crystal	functional	remark	work of separation [J m-2]
Bi(0001) on Ti-ended Ti2SC(0001) (211 MAX structure)	ML-r2SCAN+rVV10	this method failed a lab check	1.96
Cu3Au(111) on BaO-ended BaZrO3(001) (cubic perovskite structure)	ML-r2SCAN+rVV10	this method failed a lab check	0.81
Os (0001)/BeO (10−10) (wurtzite type)	ML-r2SCAN+rVV10	this method failed a lab check	0.86
TiAl (101)/HfC (001) (rock salt type)	ML-r2SCAN+rVV10	this method failed a lab check	2.63
Al₃Sc (111)/SiO₂ (110) (rutile structure)	ML-r2SCAN+rVV10	this method failed a lab check	1.08
Cr(110) on W2B(101) (CuAl2 structure)	ML-r2SCAN+rVV10	this method failed a lab check	4.82
V(110) on Mo-ended MoB2(0001) (rhombohedral MoB2 structure)	ML-r2SCAN+rVV10	this method failed a lab check	5.58
Cu (111)/YF₃ (111) (β-YF3 type)	ML-r2SCAN+rVV10	this method failed a lab check	0.54
Fe(110) on KCl(001) (rock salt structure)	ML-r2SCAN+rVV10	this method failed a lab check	0.45
Rh (111)/Mo-terminated Mo₃Si (001) (A15 type)	ML-r2SCAN+rVV10	this method failed a lab check	4.75
Cu₃Au (111)/VN (110) (rock salt type)	ML-r2SCAN+rVV10	this method failed a lab check	2.61
Cu (001)/Nb-terminated Nb₂AlC (0001) (211 MAX type)	ML-r2SCAN+rVV10	this method failed a lab check	4.33
Fe (110)/HfSi₂ (111) (C49 type)	ML-r2SCAN+rVV10	this method failed a lab check	3.68
Ir(111) on MgGa2O4(001) (spinel structure)	ML-r2SCAN+rVV10	this method failed a lab check	1.03
Al(111) on SnO2(101) (rutile structure)	ML-r2SCAN+rVV10	this method failed a lab check	2.55
Ce (001)/Al₂O₃ (0001) (corundum structure)	ML-r2SCAN+rVV10	this method failed a lab check	1.69
TiN(001) on Sn-ended CaSnO3(010) (orthorhombic perovskite structure)	ML-r2SCAN+rVV10	this method failed a lab check	2.46
W (110)/WSi₂ (101) (molybdenum disilicide type)	ML-r2SCAN+rVV10	this method failed a lab check	4.64
Sr (111)/TiSi₂ (010) (C54 structure)	ML-r2SCAN+rVV10	this method failed a lab check	1.77
TiN (001)/Nb-terminated Nb₂AlC (0001) (211 MAX type)	ML-r2SCAN+rVV10	this method failed a lab check	2.98
Cu (001)/MgAl₂O₄ (001) (spinel type)	ML-r2SCAN+rVV10	this method failed a lab check	0.80
AgMg (110)/ScPO₄ (100) (zircon type)	ML-r2SCAN+rVV10	this method failed a lab check	0.73
Sb (0001)/KCl (001) (rock salt type)	ML-r2SCAN+rVV10	this method failed a lab check	0.19
AgMg (110)/Al-terminated V₂AlC (0001) (211 MAX type)	ML-r2SCAN+rVV10	this method failed a lab check	2.23